Estimates, from a fitted model

For each compound: ML-estimated band gap [eV]; ML-estimated bulk modulus B [GPa]; ML-estimated Debye temperature [kelvins]; ML-estimated thermal conductivity [W m⁻¹ K⁻¹]
SrP2V2O11, 2.4, 82, 507, 2.31
Zr0.48Sm0.52O1.9, 4.8, 168, 512, 2.13
GaSe0.3S0.7, 2.4, 33.4, 236, 8.0
KFe0.1Ti1.9F7, 5.1, 55, 394, 2.12
Sr5P4, 1.3, 48.0, 276, 1.75
Ba0.75Fe0.25F2, 3.8, 55, 276, 1.49
CaMo0.94Os0.06O4, 3.6, 82, 393, 3.60
Zn2SeO, 2.3, 93, 317, 5.8
Zn0.98Hg0.02Te, 2.1, 49.5, 222, 6.5
orthorhombic F0.9Cl0.1 (Cmce, #64), 6.1, 7.5, 177, 1.57
Cs2AgBiCl4.2Br1.8, 2.6, 25.7, 151, 0.354
KPb0.3Hg0.7I3, 2.2, 12.9, 103, 0.229
orthorhombic ScFeS3 (Pnma, #62), 0.9, 66, 341, 2.51
As4MgSnSr2Zn, 0.79, 49.0, 267, 1.21
FeSb(SO3)3, 2.8, 33.5, 304, 1.90
Te0.2Se0.8, 1.4, 17.2, 157, 1.23
In0.3Er1.7HgSe4, 1.4, 58, 181, 0.83
Y2.6In0.4Ni0.5SiS7, 2.0, 65, 320, 1.32
Ti2Al6Cu9O22, 2.3, 165, 571, 2.80
TePb2S0.08Se0.92, 0.27, 45.9, 167, 1.18
Sn0.47ZnSi0.53Cu2S4, 2.1, 82, 330, 2.01
Yb0.15Y0.85CuO2, 3.3, 124, 358, 4.54
Ba3In2(AsS4)4, 2.5, 26.2, 216, 0.93
NbCu0.99Mg0.01O3, 1.9, 52, 318, 2.01
K3AlSb2, 1.2, 17.7, 173, 1.12
CdTl2Se4, 1.0, 30.0, 150, 0.65
LiEr2AsS7, 2.3, 49.2, 278, 1.13
Ag4Mg(SiSe3)2, 2.0, 48.7, 187, 0.268
Cd0.07Zn0.93S, 3.5, 75, 331, 8.1
CsPb0.82Sn0.18I3, 1.5, 13.0, 110, 0.249
Zr0.9Hf0.1S2, 1.8, 38.3, 267, 5.9
K1.75Rb0.25SeF6, 4.9, 19.8, 225, 0.86